Estimates, from a fitted model

For each compound: ML-estimated enthalpy of formation [eV/atom]; ML-estimated thermal conductivity [W m⁻¹ K⁻¹]; ML-estimated Young's modulus [GPa]; ML-estimated volume per atom [Å³/atom]; ML-estimated Debye temperature Θ_D [K]
BaCa6LiNi3N7 | -0.8 2.7 101 16.62 384
ScNi3 | -0.43 27 182 12.80 415
NbAl<sub>1.1</sub>Cu<sub>0.9</sub> | -0.38 16 226 14.94 434
MnCS<sub>2</sub>O<sub>8</sub> | -1.6 2.4 50.0 12.87 361
N3Si4 | -0.8 30 273 11.97 858
AgBrF<sub>4</sub> | -1.0 0.56 22.1 15.80 165
SiZn<sub>6</sub>O<sub>8</sub> | -2.1 6.0 130 11.71 440
Ba<sub>3</sub>Tl<sub>5</sub> | -0.46 5.9 37.4 34.8 133
KNi<sub>2</sub> | 0.13 23 66 17.89 265
hexagonal O<sub>5</sub>In<sub>3</sub> (P6<sub>3</sub>/mcm) | -1.9 12 172 12.76 415
NiH2 | 0.01 40 158 5.85 589
TiBi | -0.38 3.9 101 23.6 218
SrPbS3 | -1.1 0.9 54 25.4 222
GdCo<sub>0.5</sub>Ni<sub>0.5</sub>O<sub>2.968</sub> | -2.6 4.1 177 11.00 419
AsF<sub>7</sub>Zn | -2.4 2.7 45.6 12.79 295
Cs2RbGdCl6 | -2.5 0.78 21.7 36.3 157
Cl2O | 0.02 2.4 13.7 22.5 158
H<sub>4</sub>TeO<sub>5</sub> | -1.0 2.5 56 9.27 376
Ni2GaSn | -0.33 33 108 14.07 269
C2BrS | 0.23 3.1 13.4 20.6 167
Al<sub>2</sub>AsH<sub>2</sub>Cl | -0.60 3.8 39.3 18.94 291
Tl2S3 | -0.24 0.74 26.1 25.8 142
Fe3Ag2PdI9Cl4 | -0.47 0.65 18.9 32.0 126
Zr<sub>2</sub>C<sub>3</sub> | -0.68 25 340 12.10 691
Sb<sub>4</sub>Br<sub>2</sub>S<sub>5</sub> | -0.40 1.0 31.8 25.9 180
Nb<sub>2</sub>SF<sub>14</sub> | -2.7 0.9 18.4 15.20 198
Tb<sub>1.6</sub>Nd<sub>0.4</sub>Ge<sub>2</sub>O<sub>7</sub> | -2.9 2.5 143 13.47 427
GePt2 (I4/mmm) | -0.38 78 149 16.20 240
RuPb<sub>2</sub>Br<sub>7</sub> | -0.74 0.46 18.9 30.6 116
SrMg<sub>7</sub> | -0.05 33 49.0 26.7 349
Sn2Ge4Te7 | -0.24 0.65 36.7 29.4 171
monoclinic H<sub>11</sub>NBr<sub>8</sub> (P2<sub>1</sub>/c) | -0.55 0.79 11.8 17.74 154